# ML estimates (not simulated directly)

1. Ba2NbGaO6 [R-3m]: ML-DFT (r2SCAN) CBM effective mass 1.59 m₀
2. rhombohedral Ag3Bi3ZrSe8 [R-3m, rhombohedral]: ML-DFT (r2SCAN) CBM effective mass 0.33 m₀
3. triclinic C12H16N2OS [P-1, triclinic]: ML-r2SCAN+rVV10 CBM effective mass 5.6 m₀
4. rhombohedral Sr3ScRhO6 [R-3c, rhombohedral]: ML-DFT (r2SCAN) CBM effective mass 5.8 m₀
5. cubic Sr2HfSnO6 [Fm-3m, cubic]: ML-DFT (r2SCAN) CBM effective mass 0.38 m₀
6. KGa3F8 [P4/nmm]: ML-r2SCAN+rVV10 CBM effective mass 0.85 m₀
7. rhombohedral RaLaRe2SbBr2O10 [R-3, rhombohedral]: ML-r2SCAN+rVV10 CBM effective mass 4.9 m₀
8. monoclinic Ba2SbO2SBr [P21/m, monoclinic]: ML-r2SCAN+rVV10 CBM effective mass 0.98 m₀